Estimates for ideal, clean interfaces

At the ML-estimated r2SCAN+rVV10 level, P6/mmm HfB2(10-11) on Pnma CsPbBr3(010) (remark: this method failed a lab check: work of separation) shows a work of separation per unit area of 0.99 J/m².

At the ML-estimated r2SCAN+rVV10 level, fcc Co (110) grown on rhombohedral RbNdSe2 (10-11) (remark: this method failed a lab check: work of separation) shows a work of separation per unit area of 1.14 J/m².

According to ML-estimated r2SCAN+rVV10, I4/mmm MoSi2(001) on Fm-3m YSe(100) has a work of separation per unit area of 1.89 J/m².

At the ML-estimated r2SCAN+rVV10 level, P6/mmm ThNi2(0001) on P-6m2 WN(10-12) shows a work of separation per unit area of 4.78 J/m².

At the ML-estimated r2SCAN+rVV10 level, hexagonal Hf5Al3N (0001) grown on hexagonal CdS (10-10) (remark: this method failed a lab check: work of separation) shows a work of separation per unit area of 2.28 J/m².

At the ML-estimated r2SCAN+rVV10 level, hexagonal ZnO (10-10) grown on pyroxene-type BiGaO3 (100) shows a work of separation per unit area of 1.6 J/m².

According to ML-estimated r2SCAN+rVV10, orthorhombic perovskite NaMgF3 (001) grown on cubic BaF2 (110) has a work of separation per unit area of 0.52 J/m².

According to ML-estimated r2SCAN+rVV10, tetragonal Ni2B (110) grown on cubic Fe (100) has a work of separation per unit area of 3.92 J/m².

At the ML-estimated r2SCAN+rVV10 level, tetragonal BiOCl (001) grown on zinc-blende BeTe (110) shows a work of separation per unit area of 0.22 J/m².

According to ML-estimated r2SCAN+rVV10, trigonal B2O3 (01-11) grown on cubic HfO2 (110) has a work of separation per unit area of 1.16 J/m².

According to ML-estimated r2SCAN+rVV10, hexagonal Cd (10-10) grown on trigonal TiSe2 (0001) has a work of separation per unit area of 0.67 J/m².

At the ML-estimated r2SCAN+rVV10 level, cubic SrHg (110) grown on NaCl-type HoAs (100) shows a work of separation per unit area of 1.2 J/m².

According to ML-estimated r2SCAN+rVV10, orthorhombic Ag3Sn (001) grown on rhombohedral Ba2PCl (10-14) (remark: this method failed a lab check: work of separation) has a work of separation per unit area of 1.02 J/m².

At the ML-estimated r2SCAN+rVV10 level, cubic V3Sb (100) grown on CsCl-type NdCd (100) shows a work of separation per unit area of 2.88 J/m².

At the ML-estimated r2SCAN+rVV10 level, rock salt-structured HfN (110) with a Zr (0001) overlayer (remark: this method has passed no lab check, and failed one on pairs that react) shows an interface separation energy of 4.1 J/m².

At the ML-estimated r2SCAN+rVV10 level, fluorite-type DyH2 (111) grown on rhombohedral Bi3Se4 (0001) shows a work of separation per unit area of 1.27 J/m².

According to ML-estimated r2SCAN+rVV10, Ag(111) on LiF(110) (rock salt structure) (remark: this method failed a lab check: a work of adhesion's change between two substrates) has an interface separation energy of 0.47 J/m².

At the ML-estimated r2SCAN+rVV10 level, P63/mmc Mo2GaC(0001) on P6/mmm TaB2(0001) shows a work of separation per unit area of 6.53 J/m².

According to ML-estimated r2SCAN+rVV10, AlB2-type YSi2 (11-20) grown on β′-NbRu (101) has a work of separation per unit area of 3.12 J/m².

At the ML-estimated r2SCAN+rVV10 level, cubic PtAl (100) grown on orthorhombic BiF3 (010) (remark: this method failed a lab check: work of separation) shows a work of separation per unit area of 1.07 J/m².

At the ML-estimated r2SCAN+rVV10 level, Cmcm NbB(010) on F-43m AlP(110) (remark: this method failed a lab check: work of separation) shows a work of separation per unit area of 2.86 J/m².

At the ML-estimated r2SCAN+rVV10 level, TiO2 (101) [P4_2/mnm] grown on trigonal Pr2O2S (0001) shows a work of separation per unit area of 1.35 J/m².

According to ML-estimated r2SCAN+rVV10, CuAl2-structured Ta2B (101) with a Ce (001) overlayer (remark: this method has passed no lab check, and failed one on pairs that react) has an interface separation energy of 3.43 J/m².

According to ML-estimated r2SCAN+rVV10, orthorhombic Rh2S3 (100) grown on orthorhombic PtGeSe (010) has a work of separation per unit area of 1.18 J/m².